Machine-learning estimates, not calculations

[estimated r2SCAN+rVV10] anti-ThCr2Si2-type La₂BiO₂(103) with a cubic Fe(110) overlayer: work of separation (WoS) = 1.86 J/m2
[estimated r2SCAN+rVV10] Fm-3m Rh2P(111) on P63/mmc CuS(0001): work of separation (WoS) = 2.18 J/m2